ML estimates for possibly hypothetical materials:

At the ML-DFT (r2SCAN) level, P at infinite dilution in bcc niobium shows an E_sol relative to the pure solute element of -1.41 eV.

According to ML-r2SCAN+rVV10 with HSE06 band edges, a lithium-on-cadmium substitution in ordered Hg0.125Cd0.875Te in F-43m, No. 216 (in the growth that favours it most) (remark: further charges may be stable) has a formation energy with the Fermi level at midgap of 0.24 eV.